Surrogate-model predictions

crystal	theory	remark	work of separation [J/m²]
ScPdSb (110) (F$\bar{4}$3m) on Ca$_{3}$WO$_{6}$ (010) (P2$_{1}$/c)	estimated r2SCAN+rVV10	-	1.61
I4/mmm TiGa3(101) on Pm-3m LaCd(100)	estimated r2SCAN+rVV10	-	2.6
I41md NbP(101) on P-3m1 SrMg2As2(0001)	estimated r2SCAN+rVV10	this method failed a lab check: work of separation	1.24
Sb (0001) (R$\bar{3}$m) on SrGeTeO$_{6}$ (11$\bar{2}$2) (P312)	estimated r2SCAN+rVV10	this method failed a lab check: work of separation	0.8
Pd$_{3}$Te$_{2}$ (010) (Cmcm) on KLaS$_{2}$ (10$\bar{1}$4) (R$\bar{3}$m)	estimated r2SCAN+rVV10	this method failed a lab check: work of separation	0.92
Fm-3m Al(100) on P4/mbm Hf3Ge2(100)	estimated r2SCAN+rVV10	-	2.91
Nb$_{3}$Si (100) (P4$_{2}$/n) on SiO$_{2}$ (100) (P4$_{1}$2$_{1}$2)	estimated r2SCAN+rVV10	this method failed a lab check: work of separation	2.64
Ibam Ti6Ge5(010) on Pnma NiGe(101)	estimated r2SCAN+rVV10	-	3.08
TiAl$_{3}$ (101) (I4/mmm) on ThS$_{2}$ (011) (Pnma)	estimated r2SCAN+rVV10	this method failed a lab check: work of separation	1.7
TiB (101) (Pnma) on InS (010) (Pnnm)	estimated r2SCAN+rVV10	this method failed a lab check: work of separation	3.72
Cu$_{3}$Au (100) (Pm$\bar{3}$m) on Ca (100) (Fm$\bar{3}$m)	estimated r2SCAN+rVV10	-	2.2
NiTe$_{2}$ (0001) (P$\bar{3}$m1) on Ta$_{3}$B$_{2}$ (100) (P4/mbm)	estimated r2SCAN+rVV10	-	2.23
C-terminated W$_{2}$C (110) (ζ-Fe2N structure) covered by Pt$_{3}$Sn (111)	estimated r2SCAN+rVV10	this method has passed no lab check, and failed one on pairs that react	2.9
PbF$_{4}$ (001) (I4/mmm) on CdUO$_{4}$ (010) (Cmmm)	estimated r2SCAN+rVV10	-	0.47
SrNbO$_{3}$ (101) (Pnma) on Zr$_{5}$Si$_{3}$ (10$\bar{1}$0) (P6$_{3}$/mcm)	estimated r2SCAN+rVV10	-	3.03
MgAg (100) (Pm$\bar{3}$m) on LiPb (01$\bar{1}$2) (R$\bar{3}$m)	estimated r2SCAN+rVV10	-	1.28